Rough figures, taken from calculations and perturbed at random

1. monoclinic ZrO2 (P21/c), Al on Zr's site next to La on Zr's site: approximate HSE06 (remark: the host may rearrange around Al_Zr–La_Zr(0)) (0/2-) defect level below the bottom of the conduction band 3.53 eV
2. 4H-silicon carbide, P–S complex (P(Si)–S(C)): approximate HSE06 pair binding energy (neutral defects, positive means attraction) 1.19 eV
3. monoclinic hafnium oxide (No. 14), C–C complex (C(O)–C(O)): approximate HSE06 (remark: a level of C_O–C_O may be missing) (1+/0) defect level above the top of the valence band 3.35 eV